Surrogate-model predictions

4H-SiC in No. 186, O_Si-Cr_i pair by surrogate HSE06 hybrid DFT => binding energy E_b ((O_Si-Cr_i)^{0} from O_Si^{0} + Cr_i^{0}, positive if bound) 2.71 eV
beta-Si3N4 in No. 176, Sn_Si-Mn_i pair by ML-HSE06 hybrid DFT (remark: shallow levels aren't counted) => acceptor level (0/−1) above E_v 3.76 eV
alpha-quartz SiO2, Be_Si-P_Si pair by surrogate HSE06 hybrid DFT => binding energy E_b (neutral defects, positive if bound) 5.9 eV
theta-Al2O3, Mo_Al-Sr_Al pair by estimated HSE06 hybrid DFT (remark: shallow levels aren't counted) => double acceptor level (−1/−2) below E_c 0.37 eV
2H-WSe2, Cl_Se-I_Se pair by estimated HSE06 hybrid DFT => binding energy E_b (Fermi level in the middle of the gap, positive if bound) -0.26 eV
wurtzite ZnO in P63mc, Al on Zn's site next to interstitial Cr by ML-predicted HSE06 hybrid DFT (remark: shallow levels aren't counted) => transition level (+4/+3) above E_v 0.13 eV
HfO2 in Pca21, Sr on Hf's site next to interstitial Cr by estimated HSE06 hybrid DFT (remark: shallow levels aren't counted) => transition level (−3/−4) above E_v 5.68 eV
ordered crystalline InGaZnO4 in No. 10, diffusion of interstitial B, q = +1 by surrogate r2SCAN meta-GGA => migration barrier 1.3 eV
cadmium telluride (CdTe), diffusion of interstitial P, q = +1 by ML-HSE06 hybrid DFT => migration barrier 0.67 eV
ordered Hf0.5Zr0.5O2 in No. 7, Ca_Zr-Co_i pair, an ordered alloy by estimated HSE06 hybrid DFT => binding energy E_b ((Ca_Zr-Co_i)^{-3} from Ca_Zr^{-2} + Co_i^{-1}, positive if bound) 0.11 eV
zinc-blende GaAs in F-43m, Li on Ga's site next to Se on As's site by surrogate HSE06 hybrid DFT (remark: shallow levels aren't counted) => acceptor level (0/−1) above E_v 0.04 eV
β-Ga2O3 in No. 12, As_O-Li_i pair by surrogate HSE06 hybrid DFT => binding energy E_b (neutral defects, positive if bound) 2.16 eV
Si, B_Si-Ga_Si pair by estimated HSE06 hybrid DFT (remark: shallow levels aren't counted) => double acceptor level (−1/−2) above E_v 0.44 eV
alpha-quartz GeO2 in P3121, F on O's site next to Ga on Ge's site by ML-estimated HSE06 hybrid DFT => binding energy E_b (Fermi level at the host's own trapped hole's level, positive if bound) 0.33 eV
aluminum nitride (AlN), diffusion of interstitial Pd, q = +2 by ML-r2SCAN meta-GGA => migration barrier 1.74 eV
gallium nitride (GaN), Ag_Ga-C_N pair by ML-estimated HSE06 hybrid DFT => binding energy E_b (Fermi level at the conduction band minimum, positive if bound) -1.42 eV
BN in F-43m, No. 216, complex of a Be dopant on a B site and a Zn dopant on a B site by estimated HSE06 hybrid DFT => binding energy E_b ((Be_B-Zn_B)^{-2} from Be_B^{-1} + Zn_B^{-1}, positive if bound) -1.02 eV
rutile SnO2 in P42/mnm, F on O's site next to Fe on Sn's site by ML-predicted HSE06 hybrid DFT => binding energy E_b ((F_O-Fe_Sn)^{+2} from F_O^{+1} + Fe_Sn^{+1}, positive if bound) -0.27 eV
zinc-blende SiGe in F-43m, B on Ge's site next to Be on Si's site, an ordered alloy by ML-predicted HSE06 hybrid DFT => binding energy E_b (neutral defects, positive if bound) -1.07 eV
monoclinic ZrO2, Na_Zr-Ti_Zr pair by ML-HSE06 hybrid DFT => binding energy E_b ((Na_Zr-Ti_Zr)^{-4} from Na_Zr^{-3} + Ti_Zr^{-1}, positive if bound) -0.41 eV
rhombohedral LaAlO3 in No. 167, diffusion of interstitial vanadium, q = +5 by ML-predicted r2SCAN meta-GGA => migration barrier 2.56 eV
In2O3 in Ia-3, Pt migration by the interstitial mechanism, bixbyite, charge 0 by estimated r2SCAN meta-GGA => migration barrier 1.38 eV
gallium phosphide (GaP), F_P-Sn_Ga pair by surrogate HSE06 hybrid DFT (remark: shallow levels aren't counted) => double donor level (+2/+1) above E_v 0.3 eV
A-type La2O3, Al_La-P_La pair by ML-predicted HSE06 hybrid DFT (remark: shallow levels aren't counted) => transition level (−3/−4) above E_v 4.87 eV